Machine-learning estimates, not calculations

When a Ta–Hf defect pair (Ta_Zr–Hf_i) in monoclinic ZrHfO4 in Pc, no. 7 (ordered mixed crystal) is calculated with ML-estimated HSE (remark: shallow levels aren't counted), the (5+/3+) transition level above the valence band is 3.61 eV.
When C on Ga's site next to Se on N's site in wurtzite GaN in P63mc is calculated with ML-HSE (remark: shallow levels aren't counted), the (+/0) donor level above the valence band is 3.07 eV.